Crystal; Space group; Functional; Formation energy [eV/atom]
Ga2Lu2Na2As4P3; Pmmn, no. 59; ML-r²SCAN; -0.77
RhPd2GaAl3Sr; P1, no. 1; ML-r²SCAN; -0.78